Machine-learning estimates for real and hypothetical materials (not first-principles results)

Formula  Symmetry  Theory  Result
KNbO$_{2}$F$_{2}$  P2$_{1}$/m  ML-r2SCAN meta-GGA  vibrational Helmholtz free energy at 298 K 17 meV atom⁻¹
C$_{12}$H$_{10}$CoK$_{2}$S$_{6}$  C2/c  ML-r2SCAN+rVV10  average sound speed v$_{avg}$ 2.03 km/s
EuHfCCl$_{2}$F$_{8}$  R3  ML-r2SCAN shifted to the HSE06 gap  n (E ∥ c, λ = 589 nm) 1.54
RaNd$_{9}$GeSb$_{5}$O$_{29}$  R3  ML-r2SCAN shifted to the HSE06 gap  direct absorption edge (α = 10 μm⁻¹) 5.84 eV
VNbZrSb  P4/mnc  ML-r2SCAN meta-GGA  average sound speed v$_{avg}$ 3.02 km/s
Hf$_{2}$CO  R3m  ML-r2SCAN meta-GGA  elastic constant C$_{12}$ 129 GPa
Os4Si13  C2/m  ML-r2SCAN meta-GGA  Young's modulus E 262 GPa
MgIr$_{2}$S$_{4}$  Fd-3m  ML-r2SCAN meta-GGA  estimated slope of the minimum direct gap vs. ln(V/V$_{0}$) -0.82 eV